# Properties predicted by machine learning for known or invented materials

* RbSbTeSe (space group R3m), (02-21) surface, from the bulk band edges: ML-HSE06 IP 4.33 eV
* SnZnAg2Se2S2 (space group C2), (001) surface plane, from the bulk band edges: ML-HSE06 IP 5.76 eV
* Rb2CrF5 (space group Pnma), (101) surface, from the bulk band edges: ML-HSE06 IP 6.68 eV
* Ga2Se3 (space group Cc), (010) surface, from the bulk band edges: ML-HSE06 IP 6.00 eV
* AuPO4 (space group P-1), (010) surface plane, from the bulk band edges: ML-r2SCAN+rVV10 IP 8.13 eV
* Rb2Fe(SO4)2·6H2O (space group P21/c), (101) surface plane, from the bulk band edges: ML-r2SCAN+U IP 4.43 eV
* V3BiO9 (space group C2221), (010) surface plane, from the bulk band edges: ML-r²SCAN IP 9.17 eV
* Fe2CdSnTe4 (space group I-42m), (001) surface, from the bulk band edges: ML-HSE06 IP 5.35 eV
* Fe2SrO5 (space group Pmmn), (010) surface plane, from the bulk band edges: ML-HSE06 IP 6.24 eV
* InLi3O3 (space group P-31c), (11-22) surface plane, from the bulk band edges: ML-r2SCAN+U IP 5.41 eV
* TiFeGdPbO6 (space group R3m), (01-15) surface plane, from the bulk band edges: ML-HSE06 IP 6.47 eV
* NpK5S6 (space group C2/m), (001) surface plane, from the bulk band edges: ML-HSE06 IP 4.19 eV